Surrogate-model predictions

Calculations on Fe3Al(100) (Fm-3m) grown on CuI(110) (F-43m) with ML-estimated r2SCAN+rVV10 (remark: this method failed a lab check: work of separation) yield an ideal work of separation (W_sep) of 1.39 J/m2.